# Predictions of a model fitted to DFT for materials that may not exist

At the ML-r²SCAN level, BiNbMo4O16 (Pma2) (for T = 300 K) shows a lattice thermal conductivity κ_pure of isotopically pure material of 1.6 W m-1 K-1.
According to ML-r2SCAN+rVV10, Rb4As3PS12 (P2) (for T = 300 K) has a lattice thermal conductivity κ_pure of isotopically pure material of 0.4 W m-1 K-1.
According to ML-r²SCAN, Sr2CaEr2Zr3O12 (P1) has a Tr(κL)/3 of the isotopically pure material at 300 K (BTE, r2SCAN functional) of 2.2 W m-1 K-1.
According to ML-r²SCAN, Sc2Ag2Hg3O7 (I4/mmm) (for T = 300 K) has a lattice thermal conductivity κ_pure of isotopically pure material of 4 W m-1 K-1.
At the ML-r²SCAN level, Th2MnInGaH4S6 (I-4) (at 300 K) shows a lattice thermal conductivity κ_pure of isotopically pure material of 3.1 W m-1 K-1.
At the ML-r²SCAN level, Tm2CdO2Cl4 (P-3m1) (for T = 300 K) shows a lattice thermal conductivity κ_pure of isotopically pure material of 7 W m-1 K-1.
At the ML-r2SCAN+U level, ordered CaAl0.75Ga0.25MoO6 (Cmm2) (for T = 300 K) shows a lattice thermal conductivity κ_pure of isotopically pure material of 2.3 W m-1 K-1.
According to ML-r²SCAN, K4Mg3CaAs4 (P-42m) (temperature: 300) has a Tr(κL)/3 of the isotopically pure material at 300 K (BTE, r2SCAN functional) of 2.4 W m-1 K-1.
According to ML-r²SCAN, Cd2SiNiO5 (P-1) has a Tr(κL)/3 of the isotopically pure material at 300 K (BTE, r2SCAN functional) of 2.7 W m-1 K-1.
At the ML-r2SCAN+rVV10 level, ordered Cs0.25K0.25Li0.5GaH4 (R-3) shows a Tr(κL)/3 of the isotopically pure material at 300 K (BTE, r2SCAN functional) of 0.9 W m-1 K-1.
At the ML-r²SCAN level, Li5BiO (Cmcm) (at 300 K) shows a lattice thermal conductivity κ_pure of isotopically pure material of 2.1 W m-1 K-1.
At the ML-r2SCAN+rVV10 level, MnI2 (R-3) shows a Tr(κL)/3 of the isotopically pure material at 300 K (BTE, r2SCAN functional) of 1.4 W m-1 K-1.
At the ML-r²SCAN level, Li5NbO5 (C2/c) (at 300 K) shows a lattice thermal conductivity κ_pure of isotopically pure material of 4 W m-1 K-1.
At the ML-r²SCAN level, AuAlO2 (P63/mmc) shows a Tr(κL)/3 of the isotopically pure material at 300 K (BTE, r2SCAN functional) of 40 W m-1 K-1.
According to ML-r2SCAN+rVV10, KTlPdBr4 (Pmmm) (temperature: 300) has a Tr(κL)/3 of the isotopically pure material at 300 K (BTE, r2SCAN functional) of 0.4 W m-1 K-1.
According to ML-r²SCAN, Ti2RuO6 (Cm) (for T = 300 K) has a lattice thermal conductivity κ_pure of isotopically pure material of 8 W m-1 K-1.